{"formula": "ML MoTe2/VSe2 interface", "xc": "ML-r2SCAN+rVV10 with HSE06 band edges", "remark": "this method failed a lab check", "φ_Bn [eV]": 1.2}
{"formula": "ML ZrNCl/Td-WTe2 interface", "xc": "ML-r2SCAN+rVV10 with HSE06 band edges", "remark": "this method failed a lab check", "φ_Bn [eV]": 0.2}
{"formula": "ML WSSe (Se side down)/Ir (100) interface", "xc": "ML-r2SCAN+rVV10 with HSE06 band edges", "remark": "this method failed a lab check", "φ_Bn [eV]": 1.1}
{"formula": "monolayer InSe on NiSi2(110)", "xc": "ML-r2SCAN+rVV10 with HSE06 band edges", "remark": "this method failed a lab check", "φ_Bn [eV]": 0.5}
{"formula": "ML GaTe/Ag (100) interface", "xc": "ML-r2SCAN+rVV10 with HSE06 band edges", "remark": "this method failed a lab check", "φ_Bn [eV]": 0.5}
{"formula": "ML α-In2Se3 (octahedral In down)/NiSi2 (111) interface", "xc": "ML-r2SCAN+rVV10 with HSE06 band edges", "remark": "this method failed a lab check", "φ_Bn [eV]": -0.4}
{"formula": "ML ZrSe2/NbN (100) interface", "xc": "ML-r2SCAN+rVV10 with HSE06 band edges", "remark": "this method failed a lab check", "φ_Bn [eV]": 0.2}
{"formula": "monolayer Bi2Te3 on ZrSiS", "xc": "ML-r2SCAN+rVV10 with HSE06 band edges", "remark": "this method failed a lab check", "φ_Bn [eV]": -0.3}